Machine-learning estimates, not calculations

4H-SiC (P63mc), Cl on C's site next to interstitial Fe | ML-HSE06 hybrid DFT (remark: shallow levels aren't counted) | donor level (0/+1) above E_v: 2.35 eV